Properties predicted by machine learning for materials that may not exist (not simulated directly)

Calculations on Ba₄PdFe₅O₁₅ (P4/mmm, No. 123) with ML-HSE06 yield a predicted band gap Eg of 0.0 eV.
Calculations on tetragonal BaSe₃(100) on loellingite FeAs₂(010) with ML-r2SCAN+rVV10 with HSE06 band edges yield a VBM of the film relative to the substrate of -0.1 eV.
With ML-r2SCAN, we obtain for BiYO₃ (Pm3̄m, No. 221) a high-frequency dielectric constant ε∞ (r2SCAN) of 5.2.
Calculations on Mg₃Zn₃Cd₂O₈ (Fddd, No. 70) with ML-r2SCAN yield an αV/3 at 300 K of 12 ppm/K.
Calculations on RbNaH₂Br₄ (I222, No. 23) with ML-r2SCAN+rVV10 yield a conduction-band effective mass of 0.4 m_e.
With ML-r2SCAN+rVV10, we obtain for CuTcI₄Cl₂ (C2, No. 5) a hole effective mass mh* of 1.8 m_e.
With ML-r2SCAN+rVV10, we obtain for glassy S₀.₈₃Ga₀.₀₉Ge₀.₀₈ (remark: a learned potential made the glass) a formation energy per atom (E_form) of -0.1 eV per atom.
Calculations on Cd₁₁H₁₁N₃O (P2₁, No. 4) with ML-r2SCAN+rVV10 yield a conduction-band effective mass of 0.22 m_e.